| crystal | symmetry | case | functional | remark | result |
|---|---|---|---|---|---|
| trigonal Y₂K₂SeS₃ | P3m1, no. 156 | - | ML-r²SCAN+rVV10 | - | average electron effective mass 0.60 mₑ |
| cubic FeRh(100)/orthorhombic Ag₃PS₄(010) | - | - | ML-r²SCAN+rVV10 | this method failed a lab check | W_sep 2.28 J/m² |
| crystalline ZrN deposited on HfSiO₄, with 7 interfacial O atoms per nm² | - | - | ML-r2SCAN | a learned potential made the glass; this method failed a lab check | EWF 4.65 eV |
| trigonal scandium hafnium carbide (Sc₃HfC₂) | P3m1, no. 156 | - | ML-PBEsol | - | resistivity ρ at 300 K 43.5 μΩ·cm |
| monoclinic SrP₂O₆ | P2₁/c, no. 14 | - | ML-r2SCAN | - | shear elastic modulus 29.0 GPa |
| trigonal scandium magnesium oxide (Sc₂Mg₄O₉) | P3̄c1, no. 165 | - | ML-r²SCAN, quasi-harmonic to first order | - | mean linear thermal expansion coefficient at 300 K from r2SCAN 8.3 ppm/°C |
| amorphous Se53Ti35Ta12 oxynitride with 23% N | - | - | an ML model of a learned potential | - | specific mass 4.58 g/cc |
| tetragonal magnesium cadmium zinc sulfide (Mg₂CdZnS₄) | I4̄2m, no. 121 | one magnesium and one zinc atom with their lattice sites swapped, charge: 0 | ML-r2SCAN | - | ΔE for site exchange of a nearby atom pair -0.05 eV |
| tetragonal aluminum titanium nitride (AlTiN₂) | P4/mmm, no. 123 | (001) face | ML-r²SCAN+rVV10 | - | work function Φ 2.37 eV |
| amorphous Si51B39Al10 oxide | - | - | ML-r²SCAN with HSE06's shift | a learned potential made the glass; this method failed a lab check | predicted optical band gap E_g from the Tauc plot 7.77 eV |
| triclinic C₁₂H₁₆CuMo₂O₈ | P1̄, no. 2 | - | ML-HSE06 | - | predicted bandgap 3.34 eV |
| Cs2SrGeO4 | P21/c | neutral O vacancy, O-rich | ML-r2SCAN | - | energy of formation 4.10 eV |
| ThSn2 | Cmcm | Sn and Th on each other's sites, charge: 0 | ML-r2SCAN | - | ΔE for site exchange of a nearby atom pair 2.35 eV |
| Os(0001) coating on TiO2-terminated SrTiO₃(001) (cubic perovskite type) | - | - | ML-r²SCAN+rVV10 with HSE06 band edges | - | n-type Schottky barrier height 0.44 eV |
| V-doped hcp-Co at 800 K | - | - | ML-r2SCAN | - | grain boundary segregation free energy -0.16 eV |
| cubic Cs₂SnCl₆(110) with a rhombohedral BaTiF₆(112̄0) overlayer | - | - | ML-r²SCAN+rVV10 with HSE06 band edges | - | valence band offset E_v(film) − E_v(substrate) -2.37 eV |
| ZnAg2GeSe2S2 | C2 | - | ML-r²SCAN and r²SCAN+rVV10 | - | static relative permittivity 10.3 |
| YAgSe2 | P212121 | S on Se's site, in the growth that favours it most | ML-r²SCAN with HSE06 band edges | further charges may be stable | defect formation energy with E_F halfway between the VBM and CBM 0.26 eV |
| CdS0.75Te0.25/GaAs0.0625Sb0.9375 on In0.375Al0.625As(001) | - | - | ML-HSE06 + spin-orbit coupling | this method failed a lab check | valence band offset E_v(first layer) − E_v(second layer) -1.44 eV |
| monoclinic Y₃Ga₃₃Ge₂Pd₄Rh₃ | C2, no. 5 | (301̄) face | ML-r2SCAN | - | work function Φ 4.28 eV |
| rhombohedral lithium technetium oxide (LiTcO₃) | R3c, no. 161 | (112̄0) face | ML-r2SCAN | - | E_surf 1.08 J/m² |
| amorphous Sb38In50S12 | - | - | ML-r²SCAN with HSE06's shift | a learned potential made the glass; this method failed a lab check | predicted optical band gap E_g from the Tauc plot 0.27 eV |
| orthorhombic Al₃In₃Cu₄As₄Ir₂ | Cmm2, no. 35 | - | ML-r2SCAN | - | shear elastic modulus 48.3 GPa |
| orthorhombic C₇H₆BrNO | P2₁2₁2₁, no. 19 | point defect Oᵢ | ML-r²SCAN with HSE06 band edges | further charges may be stable | E(-/0) - E_VBM 2.92 eV |
| amorphous Si15Sb11S74 | - | - | ML-r²SCAN+D3 | a learned potential made the glass | formation energy E_f -0.30 eV atom⁻¹ |
| Y₀.₉Sc₀.₁O₁.₆₃N₀.₁₈ deposited on 4H-SiC | - | - | ML-r²SCAN with hybrid band edges | a learned potential made the glass; this method failed a lab check | conduction band offset (CBO, the insulator minus the semiconductor) 0.10 eV |
| LiVTe2 | I-42d | Li migration by the interstitial mechanism, charge: 1, path: the easiest | ML-r²SCAN+rVV10 on a learned potential's paths | - | migration barrier 0.13 eV |
| Ti4Al3V2Fe6Sb3 | I-42d | - | ML-r2SCAN | without LO-TO splitting | highest phonon wavenumber at q = 0 (without LO–TO splitting) 386 cm-1 |
| monoclinic CuY₂B₄O₁₀ | P2₁/c, no. 14 | - | ML-r²SCAN+U | - | shear elastic modulus 115 GPa |
| tetragonal intermetallic BaSr₂Mg₂ | P4/mbm, no. 127 | - | ML-r2SCAN | - | predicted bandgap 0.00 eV |
| orthorhombic potassium bromide (K₂Br₂) | Pbam, no. 55 | (120) face | ML-r2SCAN | - | VBM depth below vacuum 6.03 eV |
| tetragonal Ni₄Ba₂GeP₃ | P4mm, no. 99 | - | ML-r²SCAN, quasi-harmonic to first order | - | mean linear thermal expansion coefficient at 300 K from r2SCAN 16.4 ppm/°C |